Predictions of a model fitted to DFT for known or invented materials.

Compound; Space group; System; Method; Remark; ΔHf (EF = E_VBM + Eg/2) [eV]
NaSi; C2/c; Al_Si center, in the growth that favours it most; ML-r2SCAN with HSE06 band edges; further charges may be stable; 1.0
BaPt2P3; P21/c; interstitial Li, in the growth that favours it most; ML-r2SCAN with HSE06 band edges; further charges may be stable; 0.5